Estimates, from a fitted model

# ML-estimated bandgap [eV]; ML-estimated volume per atom V₀ [Å³]; ML-estimated formation enthalpy [eV/at.]; ML-estimated highest optical phonon frequency [wavenumbers]
ordered Mg0.25Zn0.75Se | 2.97 23.5 -1.0 297
Ga0.9Al0.1N | 3.55 11.42 -0.8 731
PbSbO2F | 2.99 16.87 -1.7 650
As4Pb9O15 (#160) | 2.85 17.97 -1.3 702
CeZn3Sb3 | 0.14 25.7 -0.48 209
GaP0.9Sb0.1 | 1.95 21.0 -0.47 378
Sr3BiN3O12 | 3.36 14.00 -1.5 1392
Ca2Nb2S4O15 | 3.55 13.31 -2.2 1146